{"compound": "Al7N8Sc", "space_group": "#6", "method": "ML-DFT-r2SCAN", "bandgap (r2SCAN, SOC not included) [eV]": 4.6}